Surrogate-model predictions

We ran estimated HSE06 on an Au_Ge-As_Si pair in zinc blende Si0.5Ge0.5 (space group F-43m) (modeled as an ordered alloy) and found that its complex binding energy for As_Si^{+} + Au_Ge^{0} ⇌ (As_Si-Au_Ge)^{+} (positive means attraction) is 0.44 eV.
When vacancy-assisted diffusion of substitutional barium on titanium sites in TiO2 (space group P42/mnm) (rutile, q = -6) is calculated with ML-estimated r²SCAN, the migration barrier is 2.18 eV.
When a defect pair of a vanadium interstitial defect and niobium on a lattice site in diamond cubic Si is calculated with ML-predicted HSE06, the complex binding energy for Nb_Si^{+} + vanadium_i^{+} ⇌ (Nb_Si-vanadium_i)^{2+} (positive means attraction) is 0.23 eV.
We ran ML-predicted HSE06 on a Cl_As-C_As pair in zinc blende GaAs and found that its complex binding energy for neutral defects (positive means attraction) is 1.43 eV.
When an O_i-Zn_Si pair in 4H-SiC (space group P63mc) is calculated with estimated HSE06, the complex binding energy for Fermi level in the middle of the gap (positive means attraction) is 0.62 eV.
We ran ML-estimated HSE06 on a Va_O-Ga_In pair in bixbyite In2O3 and found that its complex binding energy for neutral defects (positive means attraction) is 0.41 eV.
We ran surrogate HSE06 on a Na_i-Mg_B pair in h-BN and found that its complex binding energy for Fermi level in the middle of the gap (positive means attraction) is 2.13 eV.
We ran surrogate HSE06 on W on Hf's site next to a vacancy of Hf in HfSiO4 (space group I41/amd) (remark: shallow levels aren't counted) and found that its transition level ε(0/2−) measured from the VBM is 1.5 eV.
We ran estimated HSE06 on a W_Ga-In_Ga pair in beta-Ga2O3 and found that its complex binding energy for In_Ga^{0} + W_Ga^{0} ⇌ (In_Ga-W_Ga)^{0} (positive means attraction) is -0.01 eV.
When a Na_Al-Na_Al pair in zinc blende AlAs is calculated with surrogate HSE06, the complex binding energy for Na_Al^{-} + Na_Al^{0} ⇌ (Na_Al-Na_Al)^{-} (positive means attraction) is 0.45 eV.
When As on Zn's site next to C on Zn's site in wurtzite ZnO (space group P63mc) is calculated with ML-predicted HSE06 (remark: shallow levels aren't counted), the transition level ε(3+/2+) measured from the VBM is 1.8 eV.
When Re on Ga's site next to Ta on Ga's site in wurtzite GaN (space group P63mc) is calculated with estimated HSE06, the complex binding energy for Fermi level in the middle of the gap (positive means attraction) is -0.55 eV.
When Ca on Si's site next to F on N's site in Si2N2O (space group Cmc21) is calculated with ML-HSE06 (remark: shallow levels aren't counted), the transition level ε(2+/+) measured from the VBM is 0.37 eV.
We ran surrogate HSE06 on S migration by the vacancy mechanism in ZrSiO4 (space group I41/amd) (zircon-type, on O's site, paired with a vacancy of O, charge 0) and found that its migration barrier is 4.17 eV.
We ran estimated HSE06 on a Ta_Hf-Mn_Hf pair in baddeleyite-type HfO2 and found that its complex binding energy for Mn_Hf^{-} + Ta_Hf^{+} ⇌ (Mn_Hf-Ta_Hf)^{0} (positive means attraction) is 0.38 eV.
We ran ML-predicted HSE06 on diffusion of interstitial niobium in Y3Al5O12 (space group Ia-3d) (garnet, q = +5) and found that its migration barrier is 1.72 eV.
We ran estimated HSE06 on a Re_Al-Be_Al pair in wurtzite AlN (remark: shallow levels aren't counted) and found that its transition level ε(−/2−) measured down from the CBM is 0.51 eV.
We ran ML-HSE06 on N on O's site next to interstitial Ni in cubic Sc2O3 (space group Ia-3) and found that its complex binding energy for neutral defects (positive means attraction) is 2.2 eV.
We ran ML-estimated HSE06 on a Va_O-Cu_Ge pair in alpha-quartz GeO2 and found that its complex binding energy for Cu_Ge^{0} + Va_O^{2+} ⇌ (Cu_Ge-Va_O)^{2+} (positive means attraction) is 1.74 eV.
When a defect pair of a vanadium interstitial defect and antimony at the boron position in cubic BAs (space group F-43m) is calculated with ML-estimated HSE06, the complex binding energy for Sb_B^{+} + vanadium_i^{0} ⇌ (Sb_B-vanadium_i)^{+} (positive means attraction) is 0.76 eV.
When a C_i-Cu_C pair in C (space group Fd-3m) is calculated with surrogate HSE06, the complex binding energy for Cu_C^{0} + C_i^{+} ⇌ (Cu_C-C_i)^{+} (positive means attraction) is 6.25 eV.
We ran estimated r²SCAN on diffusion of interstitial palladium in Al2O3 (space group R-3c) (corundum, q = +1) and found that its migration barrier is 1.91 eV.
We ran ML-HSE06 on a Mg_W-Ge_W pair in 2H-WS2 and found that its complex binding energy for Ge_W^{0} + Mg_W^{-} ⇌ (Ge_W-Mg_W)^{-} (positive means attraction) is 0.51 eV.
When a Li_i-Ba_Zr pair in monoclinic ZrO2 is calculated with estimated HSE06, the complex binding energy for Fermi level at the conduction band minimum (positive means attraction) is 0.4 eV.